Estimates, from a fitted model

For each compound: ML-estimated bandgap [electron volts]; ML-estimated thermal conductivity κ [W/m·K]; ML-estimated highest zone-centre phonon frequency [cm⁻¹]; ML-estimated melting point [kelvin]; ML-estimated volume per atom [Å³]
Pnma CsFe<sub>3</sub>Se<sub>5</sub> is 0.64, 2.16, 310, 1068, 26
P<sub>2</sub>Mn<sub>3</sub>Se<sub>8</sub> is 2.07, 3.78, 470, 1092, 24
Te<sub>2</sub>Hg<sub>3</sub>BrCl is 2.40, 0.285, 250, 702, 30
CdIn<sub>0.9</sub>Ga<sub>0.1</sub>AsSe is 0.91, 3.69, 240, 1254, 28
Rb<sub>1.5</sub>Fe<sub>1.66</sub>Si<sub>6.5</sub>O<sub>16</sub> is 4.14, 2.44, 1200, 1416, 14.7
Ni<sub>0.2</sub>Zn<sub>0.8</sub>I<sub>2</sub> is 2.91, 1.12, 230, 714, 36
R-3m CsLaTeSe is 2.77, 1.21, 150, 1527, 39
LiGa(SnSe3)2 is 2.13, 1.07, 360, 962, 27
Bi2SeBr2O11 is 3.79, 1.02, 880, 769, 15.1
BaLa4Hf4O15 is 5.24, 1.88, 740, 2467, 14.4
Cd0.95Hg0.05Cu2SnSe4 is 0.88, 2.35, 230, 1036, 24
Cs2SnI5.95Br0.05 is 1.32, 0.425, 170, 730, 44
Mn<sub>2</sub>S<sub>3</sub> is 1.52, 2.58, 400, 1199, 18.5
Ba2As1.5Bi0.5Se5 is 1.25, 0.468, 270, 1131, 30
Fm-3m Rb1.94Cs0.06TeCl6 is 2.53, 0.57, 300, 923, 30
ScCu(ZrSe<sub>3</sub>)<sub>2</sub> is 0.74, 1.20, 270, 1502, 23
CoFeNO<sub>4</sub> is 2.02, 3.50, 1100, 1067, 11.1
Sr<sub>0.3</sub>Ba<sub>0.7</sub>O<sub>2</sub> is 3.96, 1.40, 860, 1529, 15.8
Cd0.9Zn0.1Se is 1.78, 3.72, 210, 1433, 27
SrY<sub>6</sub>Si<sub>3</sub>B<sub>6</sub>O<sub>24</sub>F<sub>2</sub> is 6.98, 3.18, 1300, 1787, 10.8
Er<sub>0.9</sub>Gd<sub>0.1</sub>Ni<sub>0.96</sub>Sb is 0.21, 2.64, 200, 1747, 21
In<sub>0.56</sub>Ga<sub>0.44</sub>As is 0.73, 8.7, 250, 1203, 25
C2/c Rb<sub>3</sub>AgAs<sub>3.6</sub>P<sub>0.4</sub>Se<sub>8</sub> is 1.69, 0.460, 350, 713, 30
GaSb<sub>0.26</sub>As<sub>0.74</sub> is 0.91, 11.9, 260, 1260, 24